Approximate values from a learned model for possibly hypothetical materials

I$\bar{4}$2d CuAlSe$_2$(110)/F$\bar{4}$3m InAs(110) heterointerface by ML-r²SCAN+rVV10 with HSE06 band edges → valence offset (film less substrate) -0.42 eV
Ca$_3$Cu$_7$Si$_4$ in No. 12 by ML-DFT (r2SCAN) → plasma frequency 3.82 eV
amorphous Si42As5Te53 by ML-r²SCAN+rVV10 (remark: a learned potential made the glass) → density 4.20 g/cm³
amorphous Se8As7S85 by ML-hybrid DFT (HSE06) (remark: a learned potential made the glass) → estimated gap without tail states 3.07 eV
Er$_3$GaTe$_2$ in No. 71 by ML-r²SCAN+rVV10 (remark: 4f levels left out) → estimated band gap 0.00 eV
P-3m1 Hf2N2S(0001) on P213 ZrOS(110) by ML-r²SCAN+rVV10 (remark: this method failed a lab check) → work of separation 1.41 J/m²
Na$_6$MgCl$_8$ Suzuki phase by ML-DFT (r2SCAN) → static dielectric constant 5.49
HfTiMoO6 in Pc by ML-r²SCAN+U → formation energy -3.06 eV per atom
Cu$_3$WTe$_4$ in No. 215 by ML-DFT (r2SCAN) → bulk modulus 28.2 GPa
BaCu$_3$SbO$_5$ in No. 129, Cu$_{\mathrm{Sb}}$, growth conditions giving the lowest defect formation energy by ML-r²SCAN with HSE06 band edges (remark: further charges may be stable) → formation energy with Fermi level in mid gap 1.16 eV
Rb$_3$In$_2$I$_5$ in No. 12 by ML-r²SCAN+rVV10 (remark: without LO-TO splitting) → highest zone-center phonon 116 cm⁻¹
Mg$_3$Mo$_3$Si$_2$ in No. 155, (10$\bar{1}$4) surface plane by ML-DFT (r2SCAN) → work function 3.68 eV
CaZr$_6$Ir in No. 148 by ML-DFT (r2SCAN) → formation energy -0.17 eV per atom
Cd$_2$GeSiAs$_4$ in No. 82, Al$_{\mathrm{Ge}}$ by ML-hybrid DFT (HSE06) (remark: further charges may be stable) → transition level above valence band (0/-1) 0.01 eV
MgH$_{21}$C$_{30}$ClO$_5$ in No. 11 by ML-r²SCAN and r²SCAN+rVV10 → electronic permittivity 3.27
ZnAu$_2$O$_4$ in No. 88 by ML-DFT (r2SCAN) → static dielectric constant 12.9
Ba$_3$Ti$_2$O$_6$ in No. 139, (1 0 1) surface plane by ML-DFT (r2SCAN) → work function 2.01 eV
FeOF in No. 166 by ML-r²SCAN, quasi-harmonic to first order → mean linear thermal expansion at 300 K by r2SCAN 12.1 10⁻⁶/K
(Ba,In)O$_x$-inserted amorphous SiO$_2$/HfO$_2$ (inserted cations: 75% Ba, 25% In) by ML-DFT (r2SCAN) (remark: a learned potential made the glass; this method failed a lab check; the HfO2 is largely crystalline) → threshold shift -1.149 V
SrGa$_3$Ge in No. 10, interstitial Ga diffusion, path: the easiest by ML-r²SCAN on a learned potential's paths → migration barrier 0.29 eV
(W,Lu)O$_x$-inserted amorphous SiO$_2$/HfO$_2$ (inserted cations: 75% W, 25% Lu) by ML-DFT (r2SCAN) (remark: a learned potential made the glass; this method failed a lab check; the HfO2 is largely crystalline) → threshold shift -0.123 V
BN(110) (zinc blende structure)–Ni(001) interface by ML-r²SCAN+rVV10 with HSE06 band edges → electron barrier 3.15 eV
amorphous Ca47Al29Y24 oxide by ML-r²SCAN+rVV10 (remark: a learned potential made the glass) → density 3.54 g/cm³
Zn3Sn9Br6Cl2O8 in Cmcm by ML-hybrid DFT (HSE06) → electronic permittivity 4.91